ML estimates.

At the ML-DFT-r2SCAN level, W8N5 [#115] shows an absorption cross section per particle volume (C_abs/V) for a small sphere immersed in water, 700 to 1350 nm of 4.07 μm²/μm³.

At the ML-DFT-r2SCAN level, Mg4SiSb [P4/mmm] shows an absorption cross section per particle volume (C_abs/V) for a small sphere immersed in water, 700 to 1350 nm of 6.72 μm²/μm³.

At the ML-DFT-r2SCAN level, TiTaMnCo [#99] shows an absorption cross section per particle volume (C_abs/V) for a small sphere immersed in water, 700 to 1350 nm of 3.99 μm²/μm³.

At the ML-DFT-r2SCAN level, BaPd9Ga2 [#141] shows an absorption cross section per particle volume (C_abs/V) for a small sphere immersed in water, 700 to 1350 nm of 5.17 μm²/μm³.

According to ML-DFT-r2SCAN, AlMg2Bi3 [#12] has an absorption cross section per particle volume (C_abs/V) for a small sphere immersed in water, 700 to 1350 nm of 4.47 μm²/μm³.

At the ML-DFT-r2SCAN level, Y4AgInO [#63] shows an absorption cross section per particle volume (C_abs/V) for a small sphere immersed in water, 700 to 1350 nm of 4.98 μm²/μm³.

According to ML-DFT-r2SCAN, NbIr2Ru2Pt3Rh5 [#12] has an absorption cross section per particle volume (C_abs/V) for a small sphere immersed in water, 700 to 1350 nm of 1.82 μm²/μm³.

At the ML-r²SCAN+rVV10 level, SrGeP [#11] shows an absorption cross section per particle volume (C_abs/V) for a small sphere immersed in water, 700 to 1350 nm of 8.6 μm²/μm³.